pyrochlore scandium pyrogermanate by ML-PBEsol+U → static dielectric constant κ 24
Mn3Fe2O8 in Pmn21, no. 31 by ML-r2SCAN+U and HSE06 → static dielectric constant κ 16
magnesium metaborate (MgB2O4) in I41/acd, no. 142 by ML-r2SCAN and HSE06 → static dielectric constant κ 7
BaCa2Sb2 in P-3m1 by ML-r²SCAN → static dielectric constant κ 13